Surrogate-model predictions for materials that may not exist.

Sr8Ca8B15 in R-3m | ML-r²SCAN | estimated band gap 0.00 eV
Ba12Ca15Ag16Bi6 in Ibam | ML-r²SCAN | estimated band gap 0.00 eV